Zr2Ni (101) contact to SiO2 (110) (I-42d), coincidence cell 2
functional: ML-r2SCAN+rVV10 with HSE06 band edges
remark: this method failed a lab check
Ec − EF at the interface: 2.49 eV

ZrSi2 (010) contact to Sr3Ti2O7 (001)
functional: ML-r2SCAN+rVV10 with HSE06 band edges
remark: this method failed a lab check
Ec − EF at the interface: 0.05 eV

Ni2Si (100) contact to InN (10-10)
functional: ML-r2SCAN+rVV10 with HSE06 band edges
remark: this method failed a lab check
Ec − EF at the interface: -0.66 eV

δ-NbN (100) contact to MgF2 (101)
functional: ML-r2SCAN+rVV10 with HSE06 band edges
remark: this method failed a lab check
Ec − EF at the interface: 2.23 eV

SrRuO3 (101) contact to PbSe (100)
functional: ML-r2SCAN+rVV10 with HSE06 band edges
remark: this method failed a lab check
Ec − EF at the interface: -0.01 eV

Ti5Si4 (001) contact to As2SO6 (001)
functional: ML-r2SCAN+rVV10 with HSE06 band edges
remark: this method failed a lab check
Ec − EF at the interface: 2.76 eV

Im-3m Ta(111) on Fm-3m SrS(100)
functional: ML-r2SCAN+rVV10 with HSE06 band edges
remark: this method failed a lab check
Ec − EF at the interface: 0.27 eV

Al (111) contact to CoSb3 (110)
functional: ML-r2SCAN+rVV10 with HSE06 band edges
remark: this method failed a lab check
Ec − EF at the interface: 0.63 eV

SrNbO3 (100) contact to rhombohedral LaAlO3 (10-14)
functional: ML-r2SCAN+rVV10 with HSE06 band edges
remark: this method failed a lab check
Ec − EF at the interface: 0.95 eV

Ag (100) contact to BaAgP (11-20), coincidence cell 2
functional: ML-r2SCAN+rVV10 with HSE06 band edges
remark: this method failed a lab check
Ec − EF at the interface: 0.38 eV

P63/mmc Cd(0001) on P21/c Ba2Bi2O5(10-1)
functional: ML-r2SCAN+rVV10 with HSE06 band edges
remark: this method failed a lab check
Ec − EF at the interface: 0.55 eV

I4/mcm Ni2B(110) on F-43m ZnS(110)
functional: ML-r2SCAN+rVV10 with HSE06 band edges
remark: this method failed a lab check
Ec − EF at the interface: 1.52 eV

AuSn4 (010) contact to NbFeSb (110)
functional: ML-r2SCAN+rVV10 with HSE06 band edges
remark: this method failed a lab check
Ec − EF at the interface: 0.56 eV

Fd-3m LaMg2(100) on I-42d AgGaTe2(110)
functional: ML-r2SCAN+rVV10 with HSE06 band edges
remark: this method failed a lab check
Ec − EF at the interface: 0.27 eV

TaB2 (10-11) contact to NdRhO3 (100)
functional: ML-r2SCAN+rVV10 with HSE06 band edges
remark: this method failed a lab check; 4f levels left out
Ec − EF at the interface: 0.88 eV

HoTe (100) contact to cubic GeTe (111)
functional: ML-r2SCAN+rVV10 with HSE06 band edges
remark: this method failed a lab check; 4f levels left out
Ec − EF at the interface: 0.05 eV

Nb3Al2C (110) contact to TlBr (110)
functional: ML-r2SCAN+rVV10 with HSE06 band edges
remark: this method failed a lab check
Ec − EF at the interface: -0.06 eV

Pm-3m NiAl(110) on Immm Na2PtO2(011)
functional: ML-r2SCAN+rVV10 with HSE06 band edges
remark: this method failed a lab check
Ec − EF at the interface: 2.28 eV

Fm-3m Pt(111) on R-3m RbTmS2(0001)
functional: ML-r2SCAN+rVV10 with HSE06 band edges
remark: this method failed a lab check; 4f levels left out
Ec − EF at the interface: 2.99 eV

NbP (101) contact to CsO (011)
functional: ML-r2SCAN+rVV10 with HSE06 band edges
remark: this method failed a lab check
Ec − EF at the interface: 2.45 eV

Ta2Ni (101) contact to Ba2Bi2O5 (100)
functional: ML-r2SCAN+rVV10 with HSE06 band edges
remark: this method failed a lab check
Ec − EF at the interface: 0.60 eV

Pnnm Pd2B(010) on F-43m CdS(100), fit 2
functional: ML-r2SCAN+rVV10 with HSE06 band edges
remark: this method failed a lab check
Ec − EF at the interface: 0.58 eV

V3B4 (001) contact to CaCl2 (110)
functional: ML-r2SCAN+rVV10 with HSE06 band edges
remark: this method failed a lab check
Ec − EF at the interface: 2.06 eV

V3Sn (110) contact to InS (010)
functional: ML-r2SCAN+rVV10 with HSE06 band edges
remark: this method failed a lab check
Ec − EF at the interface: 0.80 eV

Nb (110) contact to P (010)
functional: ML-r2SCAN+rVV10 with HSE06 band edges
remark: this method failed a lab check
Ec − EF at the interface: 0.26 eV

Pnnm PtGe2(101) on R-3m NaInSe2(11-20)
functional: ML-r2SCAN+rVV10 with HSE06 band edges
remark: this method failed a lab check
Ec − EF at the interface: 0.25 eV

Fm-3m VH2(111) on P42/nmc HfO2(001)
functional: ML-r2SCAN+rVV10 with HSE06 band edges
remark: this method failed a lab check
Ec − EF at the interface: 1.78 eV

ZrB2 (0001) contact to Bi2MgO6 (110)
functional: ML-r2SCAN+rVV10 with HSE06 band edges
remark: this method failed a lab check
Ec − EF at the interface: -0.95 eV

Pm-3m YZn(100) on Pnnm InS(010)
functional: ML-r2SCAN+rVV10 with HSE06 band edges
remark: this method failed a lab check
Ec − EF at the interface: 0.67 eV

δ-NbN (100) contact to ZrSe2 (0001)
functional: ML-r2SCAN+rVV10 with HSE06 band edges
remark: this method failed a lab check
Ec − EF at the interface: 0.16 eV

Sm (0001) contact to Ba2ZrS4 (001)
functional: ML-r2SCAN+rVV10 with HSE06 band edges
remark: this method failed a lab check; 4f levels left out
Ec − EF at the interface: -0.98 eV

P63/m Nb3Te4(11-20) on F-43m GaAs(100), fit 2
functional: ML-r2SCAN+rVV10 with HSE06 band edges
remark: this method failed a lab check
Ec − EF at the interface: 0.89 eV